Task: estimate the ML-r2SCAN+rVV10 result for the ZrN (100)/PtS2 monolayer junction.
Answer: work of separation without relaxation 2.12 J/m^2

Q: What does ML-r2SCAN+rVV10 with HSE06 band edges give for a hexagonal NbN (10-10)/Bi2Te3 (0001) stack (remark: this method failed a lab check)?
A: The barrier height ΦBn is 0.14 eV.

Q: What does ML-r2SCAN+rVV10 with HSE06 band edges give for a Pd2Si (11-21)/Ge2ON2 (110) stack (remark: this method failed a lab check)?
A: The barrier height ΦBn is 1.82 eV.

Task: estimate the ML-r2SCAN meta-GGA result for Ca11RhGe6O24(1-10) surface (P1, triclinic).
Answer: surface formation energy 0.92 J/m^2

Q: What does ML-r2SCAN meta-GGA give for a PtSn/Al2O3 gate stack (remark: a learned potential made the glass)?
A: The ideal work of separation with unrelaxed surfaces is 0.51 J/m^2.

Q: What does ML-DFT (PBEsol) give for MgSiN2(100) surface (Pna2_1, orthorhombic)?
A: The IP is 4.84 eV.

Q: What does ML-r2SCAN+rVV10 with HSE06 band edges give for Ti(0001) on Na2O(111) (antifluorite structure)?
A: The barrier height ΦBn is 2.09 eV.

Q: What does ML-r2SCAN meta-GGA give for amorphous silicon tantalum scandium oxynitride (Si0.51Ta0.35Sc0.14O1.281N0.549) (remark: a learned potential made the glass)?
A: The formation energy is -2.38 eV per atom.

Q: What does ML-r2SCAN meta-GGA give for a TiRh3 contact to Si (001), with segregated As?
A: The interfacial energy γ is -0.78 J/m^2.

Task: estimate the ML-r2SCAN+rVV10 result for C32H30N2O8 (P1).
Answer: enthalpy of formation -0.21 eV per atom

Task: estimate the ML-r2SCAN+rVV10 with HSE06 band edges result for the NaCl (001) (rock salt type)–Pt3Sn (111) interface.
Answer: barrier height ΦBn 3.58 eV

Task: estimate the ML model of a dielectric-dependent hybrid + spin-orbit coupling result for the Pb0.5Sr0.5SnO3/NaSbO3 heterojunction, coherently strained to (001)-oriented SrTiO3 (remark: this method failed a lab check).
Answer: valence-band offset (Sr0.5Pb0.5SnO3 minus NaSbO3) 1.49 eV

Task: estimate the ML-r2SCAN meta-GGA result for an Y5Si3 contact to AlGaSb2 (001).
Answer: interfacial energy γ -0.45 J/m^2

Q: What does ML-r2SCAN+rVV10 give for the ZrN (100)/Bi2Se3 monolayer junction?
A: The work of separation without relaxation is 1.71 J/m^2.

Q: What does ML-r2SCAN meta-GGA give for Ga16Si2B6O37 (C2/m, monoclinic)?
A: The estimated E_gap is 3.65 eV.

Task: estimate the ML-r2SCAN meta-GGA result for TiV8Ni28 (I4/mmm, tetragonal).
Answer: room-temperature resistivity 37.0 μΩ·cm